Q: What does ML-HSE06 + SOC give for the interface of ZnSe with AlP$_{0.0625}$As$_{0.9375}$ grown on GaAs(001) (remark: this method failed a lab check)?
A: The electron barrier from the first layer into the second is 0.11 eV.

Q: What does ML-HSE06 + SOC give for Si0.0625Ge0.9375/Si0.3125Ge0.6875 on Si(001) (remark: this method failed a lab check)?
A: The electron barrier from the first layer into the second is -0.11 eV.

Task: estimate the ML-HSE06 + SOC result for the interface of GaP$_{0.5625}$As$_{0.4375}$ with GaP grown on GaAs$_{0.3125}$P$_{0.6875}$(110) (remark: this method failed a lab check).
Answer: electron barrier from the first layer into the second -0.03 eV

Q: What does ML-HSE06 + SOC give for the interface of Al$_{0.25}$In$_{0.75}$As with In$_{0.1875}$Ga$_{0.8125}$As$_{0.25}$Sb$_{0.75}$ grown on In$_{0.25}$Al$_{0.75}$As(001) (remark: this method failed a lab check)?
A: The electron barrier from the first layer into the second is 0.41 eV.

Q: What does ML-HSE06 + SOC give for the interface of Ga$_{0.9375}$In$_{0.0625}$As with In$_{0.375}$Al$_{0.1875}$Ga$_{0.4375}$As$_{0.5}$P$_{0.5}$ grown on GaP(001) (remark: this method failed a lab check)?
A: The electron barrier from the first layer into the second is -0.03 eV.

Q: What does ML-HSE06 + SOC give for the interface of Al$_{0.125}$In$_{0.875}$Sb with Ga$_{0.5}$In$_{0.5}$As grown on InP(001) (remark: this method failed a lab check)?
A: The electron barrier from the first layer into the second is -0.49 eV.

Task: estimate the ML-HSE06 + SOC result for In0.3125Ga0.6875As/In0.0625Al0.9375As0.9375Sb0.0625 on InP(001) (remark: this method failed a lab check).
Answer: electron barrier from the first layer into the second 0.65 eV

Q: What does ML-HSE06 + SOC give for the interface of Cd$_{0.5625}$Zn$_{0.4375}$Se with In$_{0.4375}$Al$_{0.1875}$Ga$_{0.375}$As grown on Zn$_{0.5}$Cd$_{0.5}$Se(001) (remark: this method failed a lab check)?
A: The electron barrier from the first layer into the second is 0.04 eV.

Q: What does ML-HSE06 + SOC give for the interface of AlSb$_{0.4375}$As$_{0.5625}$ with Al$_{0.3125}$In$_{0.6875}$P grown on InP(001) (remark: this method failed a lab check)?
A: The electron barrier from the first layer into the second is -0.15 eV.

Task: estimate the ML-HSE06 + SOC result for the interface of InAs with Ga$_{0.375}$Al$_{0.625}$As grown on GaAs(001) (remark: this method failed a lab check).
Answer: electron barrier from the first layer into the second 0.96 eV

Task: estimate the ML-HSE06 + SOC result for GaAs/In0.5Al0.1875Ga0.3125P on GaSb(001) (remark: this method failed a lab check).
Answer: electron barrier from the first layer into the second 0.48 eV

Task: estimate the ML-HSE06 + SOC result for Si0.46875Ge0.53125/Ge on Si0.5Ge0.5(001) (remark: this method failed a lab check).
Answer: electron barrier from the first layer into the second 0.21 eV